Estimated by a model fitted to DFT

Cl replacing an O atom paired with an extra, interstitial K atom in Cu2O (space group Pn-3m) was studied in ML-estimated HSE06, where its binding energy for Cl_O(-1) + K_i(+1) → Cl_O–K_i(0) equals 0.65 eV.